However they are worded, all statements below give machine-learned estimates of the named method's results, not calculations or measurements. Some random noise has been added.

The ML-predicted HSE result for the pairing energy (isolated neutral defects minus neutral pair, positive if bound) of monolayer MoSe2 with the Si-on-Se substitution sitting right next to one Pt atom in place of a host Mo atom is 1.3 eV.
Our ML-predicted HSE estimate of the neutral-pair binding energy (positive when the pair is more stable than its separate neutral parts) for the S monovacancy as a nearest neighbour of the La-on-Mo substitution in monolayer MoS2 is 2.7 eV.
The E$_{bind}$ (neutral pair from neutral constituents, isolated defects minus complex) that ML-predicted HSE assigns to the complex formed by interstitial Cu and a Se vacancy in ZnSe is 1.9 eV.
We report the ML-predicted HSE binding energy Eb (isolated defects minus complex) for neutral defects for the Ni(Zn)–Cr(Zn) complex in cubic ZnTe as 0.9 eV.
The entry for Br on Se's site next to interstitial Zr in zinc-blende ZnSe (F-43m) records the ML-predicted HSE binding energy of the complex for neutral defects (positive means attraction) as 0.1 eV.
Next is the Ni–B complex (Ni_i–B_i) in 2H-molybdenum disulfide (P6_3/mmc, #194), where ML-predicted HSE puts the binding energy (positive if they attract) (between neutral defects) at 0.71 eV.
For reference, the ML-predicted HSE complex binding energy (energy released on pairing) for neutral pair from neutral constituents for a complex of a substitutional Br impurity at the F site and a substitutional Ni impurity at the Ca site in fluorite calcium fluoride is 0.9 eV.
We report the ML-predicted HSE pair binding energy (energy released on pairing) for neutral defects for Se on O's site next to interstitial Na in theta-Al2O3 (C2/m) as 0.0 eV.
Within ML-predicted HSE, the complex binding energy (isolated defects minus complex) for neutral defects for a Ca(In)-v(In) pair in bixbyite indium oxide comes to -0.18 eV.
